Estimated by a model fitted to DFT

According to ML-estimated r²SCAN+rVV10, Pm-3m Ni3Ge (110) deposited on P-3m1 ZrTe2 (0001) has a work of separation of 1.81 J/m².

At the ML-estimated r²SCAN+rVV10 level, Fm-3m Pt (111) deposited on Pbam Ca2SnO4 (010) (remark: this method failed a lab check: work of separation) shows a work of separation of 1.75 J/m².

According to ML-estimated r²SCAN+rVV10, Pnnm Pd2B(010) on P6/mmm MgB2(0001) has a work of separation of 2.53 J/m².

At the ML-estimated r²SCAN+rVV10 level, Fm-3m Rh2P(110) on Fd-3m Si(110) (remark: this method failed a lab check: work of separation) shows a work of separation of 3.43 J/m².

According to ML-estimated r²SCAN+rVV10, P63/mmc Sr (10-11) deposited on I-42d MgGeAs2 (110) (remark: this method failed a lab check: work of separation) has a work of separation of 1.69 J/m².

At the ML-estimated r²SCAN+rVV10 level, P63/mmc Ti2InN (0001) deposited on I4/mmm Nd2O2Te (103) (remark: this method failed a lab check: work of separation) shows a work of separation of 2.07 J/m².

According to ML-estimated r²SCAN+rVV10, the Al3Sc (111)/Fe2P-type Pd2Si (11−21) interface (remark: this method has passed no lab check, and failed one on pairs that react) has a work of separation of 2.85 J/m².

According to ML-estimated r²SCAN+rVV10, Fddd TiSi2 (111) deposited on Pnma Ca2Si (001) (remark: this method failed a lab check: work of separation) has a work of separation of 1.65 J/m².